Estimated by a model fitted to DFT

1. Pm-3m Ba3SnO(100) on Fm-3m LaN(100): ML-r2SCAN+rVV10 (remark: this method failed a lab check: work of separation) work of separation 1.2 J/m^2
2. P63/mmc Zr(10-10) on P41212 SiO2(001): ML-r2SCAN+rVV10 (remark: this method failed a lab check: work of separation) work of separation 3.24 J/m^2
3. Mo5Si3(110)/Ta5Si3(110): ML-r2SCAN+rVV10 work of separation 5.87 J/m^2
4. Au(111)/Cu2ZnGeS4(110): ML-r2SCAN+rVV10 (remark: this method failed a lab check: work of separation) work of separation 0.82 J/m^2
5. Rh(001) on CaO(001) (rock salt structure): ML-r2SCAN+rVV10 (remark: this method failed a lab check: a work of adhesion's change between two substrates) work of separation 1.22 J/m^2
6. Ti3Al(0001)/Pd(100): ML-r2SCAN+rVV10 work of separation 5.39 J/m^2
7. LiI(111)/La2O2S(0001): ML-r2SCAN+rVV10 work of separation 0.87 J/m^2
8. Pt3Sn(111) on anti-CdI2-type Nb2C(01−12): ML-r2SCAN+rVV10 (remark: this method has passed no lab check, and failed one on pairs that react) work of separation 3.79 J/m^2
9. Fdd2 Ba3P4(010) on Fddd RuAl2(001): ML-r2SCAN+rVV10 work of separation 1.24 J/m^2
10. P6/mmm HfB2(10-11) on Fm-3m HfO2(111): ML-r2SCAN+rVV10 (remark: this method failed a lab check: work of separation) work of separation 1.43 J/m^2
11. LaSe(100)/WB2(0001): ML-r2SCAN+rVV10 work of separation 2.34 J/m^2
12. TiSb2(112)/HgF2(110): ML-r2SCAN+rVV10 (remark: this method failed a lab check: work of separation) work of separation 2.49 J/m^2
13. TiSi2(021) (Cmcm)/MoP(10-11): ML-r2SCAN+rVV10 work of separation 3.08 J/m^2
14. NbP(001)/Pt2Ge3(001): ML-r2SCAN+rVV10 work of separation 3.57 J/m^2
15. cubic La(100)/FeRh(100): ML-r2SCAN+rVV10 work of separation 3.17 J/m^2
16. P-3m1 La2O3(0001) on R-3c NdAlO3(0001): ML-r2SCAN+rVV10 work of separation 1.5 J/m^2
17. WN(10-12)/MgF2(110): ML-r2SCAN+rVV10 (remark: this method failed a lab check: work of separation) work of separation 0.92 J/m^2
18. Pnma CoB(001) on P63/mmc C(0001): ML-r2SCAN+rVV10 work of separation 0.45 J/m^2
19. ScRh3(110)/Cr2AlC(0001): ML-r2SCAN+rVV10 work of separation 5.1 J/m^2
20. SrAg5(0001)/OsP2(001): ML-r2SCAN+rVV10 (remark: this method failed a lab check: work of separation) work of separation 2.32 J/m^2
21. Ti2GaN(10-11)/TbMg(111): ML-r2SCAN+rVV10 work of separation 2.39 J/m^2
22. Fm-3m TiC(100) on P-3m1 PtS2(0001): ML-r2SCAN+rVV10 (remark: this method failed a lab check: work of separation) work of separation 0.74 J/m^2
23. Ta5B6(010)/AlN(10-10): ML-r2SCAN+rVV10 (remark: this method failed a lab check: work of separation) work of separation 2.76 J/m^2
24. Pnma LaBO3(011) on Pbam Ca2SnO4(010): ML-r2SCAN+rVV10 work of separation 1.8 J/m^2